According to ML-HSE06, Nb on Ti's site in NiTiGeO5 (C2/c) (remark: further charges may be stable) has a (+/0) charge transition level above the VBM of 3.28 eV. At the ML-r²SCAN with HSE06 band edges level, a Ta-on-Cu substitution (Ta(Cu)) in tetragonal Cu2AlBSe4 (I-4) (remark: further charges may be stable) shows a (+/0) charge transition level above the VBM of 1.25 eV. At the ML-r²SCAN with HSE06 band edges level, a H interstitial (H(i)) in orthorhombic CuMgVO4 (Cmcm) (remark: further charges may be stable) shows a (+/0) charge transition level above the VBM of 1.23 eV. At the ML-r²SCAN with HSE06 band edges level, the F self-interstitial (F(i)) in orthorhombic K3GaF6 (Pna21) (remark: further charges may be stable) shows a (+/0) charge transition level above the VBM of 1.03 eV. At the ML-HSE06 level, a Tm-on-Mg substitution (Tm(Mg)) in tetragonal MgBeSe2 (P-4m2) (remark: further charges may be stable; 4f levels left out) shows a (+/0) charge transition level above the VBM of 3.16 eV. At the ML-r²SCAN+rVV10 with HSE06 band edges level, Br on Te's site in KNaCdTe2 (Cmc21) (remark: further charges may be stable) shows a (+/0) charge transition level above the VBM of 1.86 eV. At the ML-HSE06 level, Ni on Mg's site in MgV2O6 (C2/m) (remark: further charges may be stable) shows a (+/0) charge transition level above the VBM of 0.80 eV. According to ML-r²SCAN with HSE06 band edges, a H interstitial (H(i)) in monoclinic AlPaBr6Cl2 (C2) (remark: further charges may be stable) has a (+/0) charge transition level above the VBM of 2.10 eV. At the ML-r²SCAN with HSE06 band edges level, interstitial Cu in CrSi2 (P6222) (remark: further charges may be stable) shows a (+/0) charge transition level above the VBM of 1.18 eV. At the ML-r²SCAN with HSE06 band edges level, a vanadium-on-Tb substitution in tetragonal TbSF (P4/nmm) (remark: further charges may be stable; 4f levels left out) shows a (+/0) charge transition level above the VBM of 0.45 eV. According to ML-HSE06, La on Hg's site in HgCdS2 (Pmn21) (remark: further charges may be stable) has a (+/0) charge transition level above the VBM of 1.21 eV. At the ML-DD-RSH-CAM level, an Al-on-S antisite (Al(S)) in orthorhombic MgAlCrS4 (Imma) (remark: further charges may be stable) shows a (+/0) charge transition level above the VBM of 2.43 eV. According to ML-r²SCAN with HSE06 band edges, a F-on-O substitution (F(O)) in orthorhombic SrSnO3 (Pnma) (remark: further charges may be stable) has a (+/0) charge transition level above the VBM of 3.53 eV. At the ML-HSE06 level, an In-on-Zr antisite (In(Zr)) in tetragonal InZrSbO6 (P42nm) (remark: further charges may be stable) shows a (+/0) charge transition level above the VBM of 0.18 eV. At the ML-HSE06 level, the P self-interstitial (P(i)) in monoclinic Ba3PF3 (P21/m) (remark: further charges may be stable) shows a (+/0) charge transition level above the VBM of 0.89 eV. According to ML-HSE06, a Nb-on-Hf substitution (Nb(Hf)) in cubic La2Hf2O7 (Fd-3m) (remark: further charges may be stable) has a (+/0) charge transition level above the VBM of 4.15 eV. According to ML-DD-RSH-CAM, a Sb-on-Si substitution (Sb(Si)) in Ni2SiO4 olivine (remark: further charges may be stable) has a (+/0) charge transition level above the VBM of 4.30 eV. According to ML-r²SCAN with HSE06 band edges, F on Te's site in Cu2ZnSiTe3S (Cm) (remark: further charges may be stable) has a (+/0) charge transition level above the VBM of 1.10 eV. At the ML-HSE06 level, a N-on-O substitution (N(O)) in cubic Y3ScO6 (Ia-3) (remark: further charges may be stable) shows a (+/0) charge transition level above the VBM of 1.89 eV. At the ML-r²SCAN with HSE06 band edges level, a Zn-on-In substitution (Zn(In)) in orthorhombic InYN2 (Pmc21) (remark: further charges may be stable) shows a (+/0) charge transition level above the VBM of 0.21 eV. According to ML-r²SCAN with HSE06 band edges, a P-on-Si substitution (P(Si)) in tetragonal CdGa2SiAs4 (I-42m) (remark: further charges may be stable) has a (+/0) charge transition level above the VBM of 1.25 eV. According to ML-DD-RSH-CAM, S on F's site in B32H28F6P8O4Zn (P-1) (remark: further charges may be stable) has a (+/0) charge transition level above the VBM of 1.88 eV. According to ML-HSE06, a N-on-O substitution (N(O)) in triclinic Mn2OBr2 (P1) (remark: further charges may be stable) has a (+/0) charge transition level above the VBM of 0.37 eV. At the ML-DD-RSH-CAM level, Se vacancy in Cs4VSe4 (P-421c) (remark: further charges may be stable) shows a (+/0) charge transition level above the VBM of 2.10 eV.